Compound; Space group; Theory; Poisson ratio (ν)
La4CrSbSe2; P2/m; ML-r2SCAN+rVV10; 0.273
RuIr2Te6; C2/m; ML-r²SCAN; 0.247
copper magnesium nitride (Cu3MgN); Pm-3m; ML-r²SCAN; 0.324
zirconium osmium carbide (Zr5Os3C); P4/mmm; ML-r²SCAN; 0.288